{"compound": "rhombohedral La2Al4Sn2As3 (lanthanum aluminum tin arsenide)", "space_group": "#146", "method": "ML-r2SCAN+rVV10", "formation energy per atom [eV/atom]": -0.67}
{"compound": "AuGa2/Si(001)", "method": "ML-r2SCAN with HSE06 band edges", "remark": "this method failed a lab check", "electron Schottky barrier [eV]": 0.69}
{"compound": "GeCS3H6I3", "space_group": "P21/c", "system": "Ga on Ge's site", "method": "an ML model of the study of a defect (r2SCAN+rVV10, against HSE06's band edges)", "remark": "further charges may be stable", "ΔHf of the defect at EF = E_VBM + Eg/2 in its most favorable growth limit [eV]": 0.52}
{"compound": "tetragonal InTaO4 (indium tantalum oxide)", "space_group": "#88", "system": "(001) facet, from the bulk band edges", "method": "ML-r²SCAN", "ionization potential (IP) [eV]": 7.93}
{"compound": "Fm-3m Pt(111) on Fm-3m In2Zr(111)", "method": "ML-r2SCAN+rVV10 with HSE06 band edges", "remark": "this method failed a lab check", "electron Schottky barrier [eV]": 0.52}
{"compound": "cubic NiHfU3O12 (nickel hafnium uranium oxide)", "space_group": "#198", "system": "(110) facet", "method": "an ML model of the study of adsorption in HSE06 (starting from r2SCAN's structures)", "energy of adsorption of OH from the Heyd–Scuseria–Ernzerhof (HSE06) functional [eV]": 1.28}
{"compound": "1L GaTe in contact with Sn(101)", "method": "ML-r2SCAN+rVV10 with HSE06 band edges", "remark": "this method failed a lab check", "electron Schottky barrier [eV]": 0.62}
{"compound": "crystalline VC–amorphous Al2O3 interface", "method": "ML-r²SCAN", "remark": "a learned potential made the glass", "work of adhesion Wad for rigid separation [J/m^2]": 0.85}